Surrogate-model predictions

TiAl (101) on PdSi (011); estimated r²SCAN+rVV10 (remark: this method has passed no lab check, and failed one on pairs that react); W_sep 2.96 J/m²
tetragonal ZrO₂ (101) on a cubic Rb₂TeCl₆ (111) substrate; estimated r²SCAN+rVV10; W_sep 0.43 J/m²
L10 MnPt (101) on a cubic TiIr₃ (111) substrate; estimated r²SCAN+rVV10; W_sep 4.83 J/m²
fcc Ag (110) on a tetragonal BaTe₂ (100) substrate; estimated r²SCAN+rVV10 (remark: this method failed a lab check: work of separation); W_sep 0.96 J/m²
hexagonal Tc (101̄0) on a cubic LaZn (110) substrate; estimated r²SCAN+rVV10; W_sep 3.29 J/m²
Sc(0001) on NaTaO3(010) (orthorhombic perovskite structure); estimated r²SCAN+rVV10 (remark: this method failed a lab check: a work of adhesion's change between two substrates); W_sep 1.32 J/m²
orthorhombic AuSn₄ (001) on a bcc K (111) substrate; estimated r²SCAN+rVV10; W_sep 1.09 J/m²
monoclinic CuAl (001) on a cubic ZnFe₂O₄ (100) substrate; estimated r²SCAN+rVV10 (remark: this method failed a lab check: work of separation); W_sep 2.54 J/m²
Fm-3m TaN(100) on Fm-3m KBr(100); estimated r²SCAN+rVV10 (remark: this method failed a lab check: work of separation); W_sep 0.36 J/m²
La (001) on NaTaO₃ (010); estimated r²SCAN+rVV10 (remark: this method failed a lab check: a work of adhesion's change between two substrates); W_sep 1.17 J/m²
tetragonal Hf₅Te₄ (110) on an orthorhombic ScGe₂ (010) substrate; estimated r²SCAN+rVV10; W_sep 1.52 J/m²
cubic AcH₂ (110) on a D03 Fe₃Al (110) substrate; estimated r²SCAN+rVV10; W_sep 1.64 J/m²
tetragonal CoSn₂ (101) on a monoclinic CuAl (101̄) substrate; estimated r²SCAN+rVV10; W_sep 1.93 J/m²
P21/c Pd7Se2(100) on P63/m Ti3Se4(10-10); estimated r²SCAN+rVV10; W_sep 2.09 J/m²
Cmcm ScSi(010) on I-42d AgInSe2(101); estimated r²SCAN+rVV10 (remark: this method failed a lab check: work of separation); W_sep 1.43 J/m²
cubic VH₂ (111) on a fluorite-type NiSi₂ (110) substrate; estimated r²SCAN+rVV10; W_sep 2.06 J/m²
hexagonal WC (101̄0) on a body-centered tetragonal In (101) substrate; estimated r²SCAN+rVV10; W_sep 1.86 J/m²
hexagonal TaB₂ (101̄1) on a tetragonal NbAs (103) substrate; estimated r²SCAN+rVV10; W_sep 2 J/m²
hexagonal Mg (0001) on an orthorhombic YGe (111) substrate; estimated r²SCAN+rVV10; W_sep 1.3 J/m²
rhombohedral RbSmS₂ (0001) on an orthorhombic CaBr₂ (100) substrate; estimated r²SCAN+rVV10; W_sep 0.23 J/m²
rutile IrO₂ (100) on a rhombohedral RbDyS₂ (101̄4) substrate; estimated r²SCAN+rVV10 (remark: this method failed a lab check: work of separation); W_sep 1.54 J/m²
rhombohedral NaLuS₂ (0001) on a cubic CaO (100) substrate; estimated r²SCAN+rVV10; W_sep 0.63 J/m²
trigonal MgAl₂C₂ (0001) on an antifluorite K₂Te (110) substrate; estimated r²SCAN+rVV10; W_sep 0.4 J/m²
C15 NdMg₂ (111) on a hexagonal ZrB₂ (0001) substrate; estimated r²SCAN+rVV10; W_sep 3.98 J/m²
A15 Cr₃Si (111) on a CsCl-type YbIn (111) substrate; estimated r²SCAN+rVV10; W_sep 2.94 J/m²
hexagonal GaN (101̄0) on a rhombohedral RhF₃ (011̄2) substrate; estimated r²SCAN+rVV10; W_sep 1.68 J/m²
rhombohedral Ti₅Al₂C₃ (0001) on a rhombohedral Ge₄As₂Te₇ (0001) substrate; estimated r²SCAN+rVV10 (remark: this method failed a lab check: work of separation); W_sep 2.45 J/m²
hexagonal NbSi₂ (0001) on a hexagonal Cr₂AlC (0001) substrate; estimated r²SCAN+rVV10; W_sep 5.47 J/m²
fluorite-type PtIn₂ (111) on a tetragonal Zr₅Te₄ (110) substrate; estimated r²SCAN+rVV10; W_sep 0.94 J/m²
orthorhombic Ir₂Si (100) on an orthorhombic CoB (210) substrate; estimated r²SCAN+rVV10; W_sep 4.42 J/m²
trigonal Ti₆O (0001) on a cubic ErSb (100) substrate; estimated r²SCAN+rVV10; W_sep 2.47 J/m²
tetragonal NbTe₄ (110) on a tetragonal Ti₂N (111) substrate; estimated r²SCAN+rVV10; W_sep 2.61 J/m²